Estimated by a model fitted to DFT

Ti3AlN (110)/fcc Co (100) stack by ML-estimated r²SCAN+rVV10 => work of separation 4.59 J/m²
RbF (100)/BaSi2O5 (100) stack by ML-estimated r²SCAN+rVV10 => work of separation 0.51 J/m²